ML estimates for real and hypothetical materials (not first-principles results):

Task: estimate the ML-r²SCAN+rVV10 and r²SCAN result for Mg3Sn3Hg3Bi2P6 (space group I-42d).
Answer: Frohlich coupling strength for holes 0.26